Rough figures, taken from calculations and perturbed at random

Within approximate HSE06, Si on Hf's site next to interstitial O in m-HfO2 is found to have a transition level above valence band (+1/0) of 1.32 eV.

Mg on Si's site next to interstitial H in β-Si3N4 was studied in approximate HSE06, where its binding energy with the Fermi level at the conduction band's bottom equals -1.06 eV.

The interstitial Sn atom in the +4 charge state in AlN (wurtzite) was studied in approximate HSE06 (remark: r2SCAN's barrier changed by -0.40 eV from the smaller supercell to the larger, so it may not be converged in the cell's size; In r2SCAN a form with the displaced host atom further from the guest, or the host further rearranged, lies up to 0.5 eV below the lowest compact form), where its migration enthalpy (within the (0 0 1) plane) equals 2.87 eV.

Mn migration by the interstitial mechanism in C (Fd-3m) (diamond-cubic, charge 0, unpaired electrons: 1) was studied in approximate r2SCAN (remark: If the spin changes on the way, to 3 unpaired electrons, the barrier in r2SCAN could be as low as 1.38 eV; If the spin changes on the way, to 3 unpaired electrons, the barrier in HSE06 could be as low as 0.82 eV), where its activation energy for migration (in all three dimensions) equals 1.66 eV.

The Al interstitial [+1] in Cu2O (cuprite) was studied in approximate HSE06 (remark: The r2SCAN search in the smaller supercell gave a path whose top lies 0.6 eV above this path's highest saddle in that same cell; r2SCAN's barrier changed by +0.35 eV from the smaller supercell to the larger, so it may not be converged in the cell's size; In r2SCAN a form with the displaced host atom further from the guest, or the host further rearranged, lies up to 0.2 eV below the lowest compact form), where its migration enthalpy (in all three dimensions) equals 0.51 eV.

Co substituting Rh and migrating via a Rh vacancy in fcc Rh was studied in approximate r2SCAN, where its long-range migration barrier (in all three dimensions) equals 1.16 eV.

Zr on the Al sublattice and Ca at a site normally held by Al on neighbouring sites in α-Al2O3 was studied in approximate HSE06, where its E_C − ε(+1/0) equals 7.27 eV.

Substitutional B on the Si site and S on the C sublattice side by side in 4H-SiC was studied in approximate HSE06, where its thermodynamic charge transition level (+1/0) from the valence band equals 3.6 eV.

The nearest-neighbour configuration of a single B atom replacing Mg and the H_i defect in rock-salt MgO was studied in approximate HSE06, where its location of ε(+2/0) above the valence band edge equals 3.41 eV.

The N-on-O substitution as a nearest neighbour of one Cl atom in place of a host O atom in monoclinic Ga2O3 was studied in approximate HSE06, where its charge-conserving binding energy for Cl_O(+1) + N_O(-1) → Cl_O–N_O(0) equals 0.51 eV.

Within approximate r2SCAN, interstitially diffusing Pt, q = 0 in Y2O3 (Ia-3) (bixbyite) is found to have a migration barrier (in all three dimensions) of 1.27 eV.

Within approximate HSE06, Sn in place of one In atom next to a H interstitial in zinc-blende InP is found to have a transition level above valence band (+2/0) of 0.78 eV.